# Neural-network predictions for real and hypothetical materials (not first-principles results)

ZnSbP (space group #2) by ML-r²SCAN+rVV10 → interband ε2 at 0.5 eV 5.5
intermetallic MgZr5In6 (space group #12) by ML-r²SCAN → atomic volume 22.0 Å^3/atom
calcium zinc tungsten nitride Ca2ZnWN4 (space group #14) by ML-r²SCAN shifted to the HSE06 gap → photon energy at which the direct absorption coefficient reaches 10 μm⁻¹ 4.07 eV
Sr8Ru3N8 (space group C2/m) by ML-r²SCAN → average interband dielectric loss factor ε″ over the 800–2500 nm band 4.2